Surrogate-model predictions

estimated r2SCAN+rVV10 gives tetragonal Ba<sub>2</sub>SnO<sub>4</sub>(001) with a cubic YP(100) overlayer (remark: this method failed a lab check: work of separation) a work of separation of 1.29 J/m².

estimated r2SCAN+rVV10 predicts that hexagonal TiB<sub>2</sub>(10-11) with a tetragonal Nb<sub>5</sub>Te<sub>4</sub>(110) overlayer has a work of separation of 1.52 J/m².